Estimates, from a fitted model

For each compound: ML-estimated enthalpy of formation from the elements [eV/atom]; ML-estimated Young's modulus [GPa]; ML-estimated total thermal conductivity [W/(m K)]; ML-estimated volume per atom [Å³]
AlY$_3$ | -0.31, 74, 8, 27.8
tetragonal Si$_2$Y$_3$ (space group P4$_2$/mnm) | -0.84, 130, 2.5, 24.0
tetragonal KS$_2$ (dipotassium tetrasulfide) (space group I4/mmm) | -0.79, 20.4, 1.4, 27.5
O$_7$Ir$_2$In$_2$ | -1.33, 214, 7.6, 11.42
Ce$_2$CaN$_3$ | -1.68, 166, 6.0, 15.77
SiSeMoO$_6$ | -1.92, 82, 3.1, 13.12
Y4Ga23Co6 | -0.43, 145, 30, 16.51
Er2Au5Cl21 | -0.95, 16.6, 0.9, 27.5
Co$_{0.9}$Rh$_{0.1}$As$_{2.92}$ | -0.27, 213, 11, 17.26
Zr$_3$As$_4$ | -1.14, 151, 3.5, 19.24
Rb$_2$ZrO$_3$ (rubidium metazirconate) | -2.76, 58, 1.6, 19.69
Ir$_5$Sc$_3$ | -0.74, 237, 15, 16.19
Rh$_{10}$Ru$_7$ | -0.01, 403, 100, 13.62
Co$_{0.86}$Te$_{0.02}$Se$_{0.98}$ | -0.33, 102, 3.0, 16.37
Yb4Ti7Mn3O23 | -3.26, 208, 2.4, 11.17
monoclinic NiCoMg$_2$ (space group P2$_1$/m) | -0.10, 111, 45, 15.10
ZnMo$_3$ | -0.04, 293, 30, 15.12
CeLiCs$_2$Cl$_6$ | -2.49, 27.3, 0.70, 30.7
C$_3$H$_{10}$PBr | -0.20, 10.0, 2.2, 11.43
La$_{0.95}$Er$_{0.05}$Pt$_5$ | -0.62, 213, 25, 18.34
SnLu$_2$Ce$_3$ | -0.40, 57, 2.9, 31.1
HfWC2 | -0.65, 457, 26, 11.14
tetragonal GdTeBr (space group P4/nmm) | -1.82, 40.9, 1.2, 32.6
TiRb$_2$I$_6$ | -1.26, 14.9, 0.45, 40.8
Si$_5$Sb$_6$O$_{19}$ | -2.29, 86, 3.5, 14.55
LiB$_6$ (lithium hexaboride) | -0.25, 312, 48, 8.01
PdHg$_3$Cs$_8$Br$_{16}$ | -1.45, 13.7, 0.36, 39.5
hexagonal Rh$_4$AlLa (space group P6/mmm) | -0.64, 170, 17, 17.13
Ba$_3$Ge$_4$B$_2$Cl$_4$O$_{12}$ | -2.49, 75, 1.7, 16.73
As$_2$Ir$_2$O$_7$ | -1.10, 150, 11, 12.22
LuIn | -0.52, 64, 29, 25.2
cubic CeSi$_3$ (space group Pm-3m) | -0.53, 149, 22, 18.16